A fitted model's guesses for possibly hypothetical materials (not first-principles results).

rhombohedral Fe3Si6Ge2OsAu4 [#160]; ML-r2SCAN; estimated E_gap: 0.00 eV
Pm-3m RbGeI3(100) on R32 Ga7Te10(01-12); ML-r2SCAN+rVV10 with HSE06 band edges; valence band offset of RbGeI3 with respect to Ga7Te10: 0.69 eV
rhombohedral Ba2Ti7O16 [#148]; ML-r2SCAN0 (remark: without LO-TO splitting); ω_max(Γ): 830 cm-1
amorphous Al42Ta30Sb28 oxide; ML-r2SCAN (remark: a learned potential made the glass); estimated E_gap (incl. tail states): 3.46 eV